These calculated values have been blurred a little, so none is exact

Compound	Case	Theory	Remark	(+5/+3) charge transition level above the VBM [eV]
m-hafnium(IV) oxide	Ti-N pair (Ti_Hf–N_O)	approximate HSE06 hybrid DFT	the host may rearrange around N_O–Ti_Hf(+5)	0.75